β-Al1.25Ga0.75O3/β-Al0.75In0.5Ga0.75O3 on β-In0.25Ga1.75O3(010) was studied in an ML model of a dielectric-dependent hybrid+SOC (remark: this method failed a lab check), where its hole barrier from the first layer into the second equals -0.1 eV.

Within ML-DFT-r2SCAN, HfMnSb (Pnma) is found to have a plasma frequency of 1.9 eV.

Within ML-r2SCAN+rVV10, the (100) surface of Na3Ag3P2Se8 (I-43m) is found to have an ionization energy of 5.2 eV.

Hf₂TiO₆ (Cc, monoclinic) was studied in ML-r2SCANh, where its energy of formation equals -3.6 eV/atom.